Surrogate-model predictions for possibly hypothetical materials (not simulated directly).

With ML-r2SCAN meta-GGA, we obtain for tetragonal La₂IrAuO [No. 77] a formation energy of -1.69 eV per atom.
With ML-r2SCAN with HSE06's shift, we obtain for amorphous titanium lanthanum oxide (La/(Ti+La) = 0.2) (remark: a learned potential made the glass; this method failed a lab check) an estimated Tauc gap of 4.17 eV.
With ML-r2SCAN+U, we obtain for orthorhombic DyLu₇Fe₈O₂₄ [No. 43] (at a temperature of 300 K) an isotopically pure lattice thermal conductivity of 3.5 W/(m K).
With ML-r2SCAN meta-GGA, we obtain for a-Si–Te–S (51 at.% Si, 36 at.% Te and 13 at.% S) (remark: a learned potential made the glass) a static dielectric constant of 10.6.